Estimated by a model fitted to DFT

Compound  Symmetry  Case  Method  Result
ferroelectric orthorhombic hafnium oxide  -  (P(O) + Sc(Hf)) complex  ML-estimated HSE06  binding energy (P(O) (q = +5) + Sc(Hf) (q = -1) -> (P(O)–Sc(Hf)) (q = +4), > 0 is attractive) 1.61 eV
4H-silicon carbide  P6_3mc, no. 186  Cl–vacancy pair moving on the Si sublattice, -1 charge state  ML-predicted HSE06  migration barrier 5.01 eV